Crystal; Space group; Case; Method; Remark; Acceptor ionization energy (-/0) [eV]
YNiSb; F-43m, #216; Ge atom occupying a Sb lattice site; ML-r2SCAN with HSE06 band edges; further charges may be stable; 0.01
Ba3TiS5; I4/mcm, #140; Al atom occupying a Ti lattice site; ML-r2SCAN+rVV10 with HSE06 band edges; further charges may be stable; 0.21
AlN; P42/mnm; C on N's site; ML-r2SCAN with HSE06 band edges; further charges may be stable; 1.98
MgZnSeS; P3m1, #156; Rh atom occupying a Zn lattice site; ML-r2SCAN with HSE06 band edges; further charges may be stable; 2.22
V2O5; Pnma; Ni on V's site; ML-HSE06; further charges may be stable; 2.25
LuTaO4; C2/c; V on Ta's site; ML-DD-RSH-CAM; further charges may be stable; 3.49
Li2Al2TeSe3; C2; N on Se's site; ML-r2SCAN+rVV10 with HSE06 band edges; further charges may be stable; 0.66
CaCd11Zn4S16; I-42m, #121; S on the Ca site; ML-HSE06; further charges may be stable; 1.86
As2SeS2; P21/c, #14; N atom occupying a Se lattice site; ML-r2SCAN+rVV10 with HSE06 band edges; further charges may be stable; 0.61
Li3Mn2O5; P-1, #2; N atom occupying an O lattice site; ML-r2SCAN with HSE06 band edges; further charges may be stable; 1.55
stannite copper magnesium tin sulfide; -; B atom occupying a Sn lattice site; ML-r2SCAN with HSE06 band edges; further charges may be stable; 0.18
C22H10O4; P-1, #2; N atom occupying an O lattice site; ML-HSE06; further charges may be stable; 2.03
Rb2Li14Pb3O14; Immm; Hf on O's site; ML-DD-RSH-CAM; further charges may be stable; 4.15
Sr3GaSb3; Cmce, #64; Sb on the Ga site; ML-HSE06; further charges may be stable; 0.73
PuAl2S4; P4/nnc, #126; Zn atom occupying a S lattice site; ML-r2SCAN with HSE06 band edges; further charges may be stable; 1.66
TlAlSeS; Cc, #9; S vacancy; ML-HSE06; further charges may be stable; 2.20
barium dititanate; Pnma, #62; Nb atom occupying a Ti lattice site; ML-HSE06; further charges may be stable; 4.50
Sr2Zr3O8; C2/m; Nb on Zr's site; ML-HSE06; further charges may be stable; 4.84
Ca2MnWO6; P21/c, #14; Mn vacancy; ML-r2SCAN with HSE06 band edges; further charges may be stable; 0.95
lanthanum zirconate; C2/m, #12; O vacancy; ML-HSE06; further charges may be stable; 5.28
Ge3As2Te6; R-3m, #166; C atom occupying an As lattice site; ML-r2SCAN+rVV10 with HSE06 band edges; further charges may be stable; 0.00
Nb2Mo2O11; Pmn21, #31; Ti atom occupying a Nb lattice site; ML-PBE0; further charges may be stable; 1.25
Mg9Ge5; R-3, #148; Ge self-interstitial; ML-HSE06; further charges may be stable; 0.22
La2GeSe4; C2/m, #12; Ge vacancy; ML-r2SCAN+rVV10 with HSE06 band edges; further charges may be stable; 0.24
CuZn2F8; P-1, #2; F vacancy; ML-r2SCAN with HSE06 band edges; further charges may be stable; 2.25
MgBeP4; P-62m, #189; P vacancy; ML-DD-RSH-CAM; further charges may be stable; 1.11
potassium bismuthate; Pn-3, #201; Bi on the K site; ML-HSE06; further charges may be stable; 2.41
Mg2P2Se6; R-3, #148; C atom occupying a Se lattice site; ML-r2SCAN+rVV10 with HSE06 band edges; further charges may be stable; 1.25
FeTeS; P21/c; Te vacancy; ML-r2SCAN with HSE06 band edges; further charges may be stable; 0.62
Mg2FCl3; P21/m, #11; F vacancy; ML-r2SCAN+rVV10 with HSE06 band edges; further charges may be stable; 5.86
CsGe3As3; Pnma, #62; Ge vacancy; ML-HSE06; further charges may be stable; 0.66
Pa3Rh3Sb4; I-43d, #220; Sn atom occupying a Sb lattice site; ML-HSE06; further charges may be stable; 0.04